Task: estimate the ML-r2SCAN meta-GGA result for MoN (Cmc21).
Answer: ρ(300 K) 40.6 uOhm cm